Values estimated by a neural network (not simulated directly)

Formula; Method; Remark; Result
In0.75Ga0.25As/Hg0.0625Zn0.9375Te on GaAs(001); ML-HSE06 + spin-orbit coupling; this method failed a lab check; valence band discontinuity ΔEv (positive if higher in In0.75Ga0.25As) -0.17 eV
interface of Cd0.6875Zn0.3125Te with Mg0.875Hg0.125Te, pseudomorphic on CdTe(110); ML-HSE06 + spin-orbit coupling; this method failed a lab check; valence band discontinuity ΔEv (positive if higher in Zn0.3125Cd0.6875Te) 0.54 eV
interface of In0.1875Al0.25Ga0.5625As with Ga0.75In0.25P, pseudomorphic on GaAs(110); ML-HSE06 + spin-orbit coupling; this method failed a lab check; valence band discontinuity ΔEv (positive if higher in In0.1875Al0.25Ga0.5625As) 0.37 eV
interface of Ga0.8125In0.1875As with Al0.5625Ga0.4375As0.0625Sb0.9375, pseudomorphic on InP(001); ML-HSE06 + spin-orbit coupling; this method failed a lab check; valence band discontinuity ΔEv (positive if higher in In0.1875Ga0.8125As) -0.46 eV
interface of Ga0.25Al0.75As with AlP0.0625As0.9375, pseudomorphic on Ge(001); ML-HSE06 + spin-orbit coupling; this method failed a lab check; valence band discontinuity ΔEv (positive if higher in Al0.75Ga0.25As) 0.18 eV
ZnSe/AlAs0.9375P0.0625 on GaAs(110); ML-HSE06 + spin-orbit coupling; this method failed a lab check; valence band discontinuity ΔEv (positive if higher in ZnSe) -0.49 eV
interface of In0.25Al0.75As0.4375P0.5625 with In0.1875Al0.8125As0.0625P0.9375, pseudomorphic on GaAs(001); ML-HSE06 + spin-orbit coupling; this method failed a lab check; valence band discontinuity ΔEv (positive if higher in In0.25Al0.75As0.4375P0.5625) 0.18 eV
interface of Hg0.1875Zn0.8125S0.25Se0.75 with In0.375Ga0.625As0.625P0.375, pseudomorphic on In0.375Ga0.625As(001); ML-HSE06 + spin-orbit coupling; this method failed a lab check; valence band discontinuity ΔEv (positive if higher in Hg0.1875Zn0.8125S0.25Se0.75) -0.60 eV